- HoCs2F5 (#62): ML-DFT-r2SCAN r2SCAN electronic dielectric constant 2.27
- stack of two TaRuTe4 monolayers: ML-r2SCAN+rVV10 (remark: this method failed a lab check) separation energy per unit area 0.365 J/m^2
- amorphous Ge39Sb7S27Al27: ML-r2SCAN+rVV10 (remark: a learned potential made the glass) ΔE_f -0.45 eV atom⁻¹
- NbPt2 on BeTe(110): ML-DFT-r2SCAN areal energy density of the interface 1.18 J/m^2
- Mg2SnO4 (Imma), interstitial O: ML-r2SCAN with HSE06 band edges (remark: further charges may be stable) (+/0) defect level above the top of the valence band 1.23 eV
- P-62m Pd2Ge(10-10) on P63cm YInO3(10-10): ML-r2SCAN+rVV10 with HSE06 band edges (remark: this method failed a lab check) electron barrier height 0.72 eV
- NdCd(110)/BeS(100), fit 2: ML-r2SCAN+rVV10 with HSE06 band edges (remark: this method failed a lab check; 4f levels left out) electron barrier height 1.23 eV
- Ru5Ti3 (#55), interchange of one Ru atom and one Ti atom, charge: 0: ML-DFT-r2SCAN defect formation energy E_form of a closely spaced antisite pair 1.00 eV
- titanium germanium oxide glass (Ti0.76Ge0.24O2): ML-r2SCAN with HSE06's shift (remark: a learned potential made the glass; this method failed a lab check) predicted band gap energy by the Tauc method 4.15 eV
- silicon lanthanum phosphorus oxide glass (La/(Si+La+P) = 0.22, P/(Si+La+P) = 0.02): ML-DFT-r2SCAN (remark: a learned potential made the glass) zero-frequency dielectric constant 7.47
- Zr2HfCaC2N2 (#160), (01-18) facet: ML-DFT-r2SCAN E_surf 1.40 J/m^2
- Ga12AgY4 (#229): ML-DFT-r2SCAN incompressibility 80 GPa